ML estimates for known or invented materials (not first-principles results):

triclinic ZrSc2InTe9Rh in P-1, triclinic | ML-r2SCAN | single-crystal elastic constant C33: 51 GPa
Cu2NbHf3(TeO4)6 in P1 | ML-r2SCAN+U | single-crystal elastic constant C33: 105 GPa
monoclinic C10H10K2N8S2 in P21/c, monoclinic | ML-r2SCAN+rVV10 | single-crystal elastic constant C33: 24 GPa
orthorhombic Hf10FeH10CN7 in P212121, orthorhombic | ML-r2SCAN+rVV10 | single-crystal elastic constant C33: 325 GPa